Machine-learning estimates, not calculations

Crystal	Functional	Remark	Result
P4/mmm PdHg(101) on P63/mmc NiSb(0001)	estimated r2SCAN+rVV10	-	work per unit area to separate the interface into two free surfaces 2.53 J m-2
bcc Cr(100) on an antifluorite Ir2P(100) substrate	estimated r2SCAN+rVV10	-	work per unit area to separate the interface into two free surfaces 5.58 J m-2
cubic ScPd3(100) on a L-Mg2NF(100) substrate	estimated r2SCAN+rVV10	this method failed a lab check: work of separation	work per unit area to separate the interface into two free surfaces 1.73 J m-2
rhombohedral LaCuO3(01-12) on a cubic CaSe(100) substrate	estimated r2SCAN+rVV10	this method failed a lab check: work of separation	work per unit area to separate the interface into two free surfaces 1 J m-2
Im-3m Nb(110) on P42/mnm FeGa3(001)	estimated r2SCAN+rVV10	this method failed a lab check: work of separation	work per unit area to separate the interface into two free surfaces 3.5 J m-2
I-4 BAsO4(100) on P42/mnm GeO2(101)	estimated r2SCAN+rVV10	-	work per unit area to separate the interface into two free surfaces 0.43 J m-2
TaSi2(0001) covered by Pt3Sn(111)	estimated r2SCAN+rVV10	this method has passed no lab check, and failed one on pairs that react	reversible work per unit area to separate the interface into two free surfaces 3.86 J m-2
P42/ncm AuBr(001) on I4/mmm K2MgH4(001)	estimated r2SCAN+rVV10	-	work per unit area to separate the interface into two free surfaces 0.22 J m-2
orthorhombic ZnGeN2(100) on a rhombohedral RbTbSe2(10-11) substrate	estimated r2SCAN+rVV10	-	work per unit area to separate the interface into two free surfaces 0.64 J m-2
F-43m GaAs(110) on I-42m Cu2ZnGeSe4(103)	estimated r2SCAN+rVV10	-	work per unit area to separate the interface into two free surfaces 0.67 J m-2
rutile RuO2(110) on a rhombohedral Sb(0001) substrate	estimated r2SCAN+rVV10	-	work per unit area to separate the interface into two free surfaces 0.97 J m-2
rhombohedral RbDyS2(10-11) on a rock-salt KF(100) substrate	estimated r2SCAN+rVV10	-	work per unit area to separate the interface into two free surfaces 0.27 J m-2
HfSi2(101) covered by Ce(111)	estimated r2SCAN+rVV10	this method has passed no lab check, and failed one on pairs that react	reversible work per unit area to separate the interface into two free surfaces 2.88 J m-2
I4/mcm Cr5B3(001) on P63/mmc MoS2(0001)	estimated r2SCAN+rVV10	this method failed a lab check: work of separation	work per unit area to separate the interface into two free surfaces 2.43 J m-2
fcc Cu(100) on a trigonal SiTe2(0001) substrate	estimated r2SCAN+rVV10	-	work per unit area to separate the interface into two free surfaces 1.65 J m-2
β′-TaRu(111) on a fcc Au(110) substrate	estimated r2SCAN+rVV10	-	work per unit area to separate the interface into two free surfaces 4.04 J m-2
P6222 TaGe2(0001) on Pm-3m Ni3Si(100)	estimated r2SCAN+rVV10	-	work per unit area to separate the interface into two free surfaces 4.62 J m-2
monoclinic Pd7Se2(10-1) on a ZrSi2-type HfGe2(010) substrate	estimated r2SCAN+rVV10	-	work per unit area to separate the interface into two free surfaces 3.17 J m-2
cubic ErSb(100) on a cubic AlAs(110) substrate	estimated r2SCAN+rVV10	this method failed a lab check: work of separation	work per unit area to separate the interface into two free surfaces 0.69 J m-2
P4/mbm V3B2(100) on Im-3m Li(111)	estimated r2SCAN+rVV10	-	work per unit area to separate the interface into two free surfaces 2.51 J m-2
hexagonal CaAgAs(0001) on a rhombohedral RbNdS2(0001) substrate	estimated r2SCAN+rVV10	-	work per unit area to separate the interface into two free surfaces 0.7 J m-2
P4/mmm CoPt(100) on Pm-3m ErMg(111)	estimated r2SCAN+rVV10	-	work per unit area to separate the interface into two free surfaces 4.34 J m-2
I4/mmm Pt2Si(112) on Pm-3m BaSnO3(100)	estimated r2SCAN+rVV10	this method failed a lab check: work of separation	work per unit area to separate the interface into two free surfaces 1.68 J m-2
orthorhombic MoO3(100) on an orthorhombic antiperovskite Ba3GeO(010) substrate	estimated r2SCAN+rVV10	-	work per unit area to separate the interface into two free surfaces 2.69 J m-2
hexagonal Ta5N6(10-10) on a chalcopyrite CuBS2(101) substrate	estimated r2SCAN+rVV10	this method failed a lab check: work of separation	work per unit area to separate the interface into two free surfaces 2.73 J m-2
Pm-3m FeRh(100) on Fd-3m ZnRh2O4(100)	estimated r2SCAN+rVV10	this method failed a lab check: work of separation	work per unit area to separate the interface into two free surfaces 4.61 J m-2
P4/mmm MnPt(001) on I-42d CdSnAs2(100)	estimated r2SCAN+rVV10	this method failed a lab check: work of separation	work per unit area to separate the interface into two free surfaces 2.13 J m-2
orthorhombic NiGe(001) on a cubic TmAu(100) substrate	estimated r2SCAN+rVV10	-	work per unit area to separate the interface into two free surfaces 3.19 J m-2
cubic CdTe(111)B on a hexagonal BaAgP(0001) substrate	estimated r2SCAN+rVV10	-	work per unit area to separate the interface into two free surfaces 1.06 J m-2
Pm-3m TiRe(110) on P63/mmc Nb2GaC(10-10)	estimated r2SCAN+rVV10	-	work per unit area to separate the interface into two free surfaces 3.54 J m-2
Pt3Sn(111) on V-ended V2AlC(0001) (211 MAX structure)	estimated r2SCAN+rVV10	this method has passed no lab check, and failed one on pairs that react	reversible work per unit area to separate the interface into two free surfaces 4.92 J m-2
P63/mmc Be(10-11) on P63/mmc NiSb(0001)	estimated r2SCAN+rVV10	-	work per unit area to separate the interface into two free surfaces 3.58 J m-2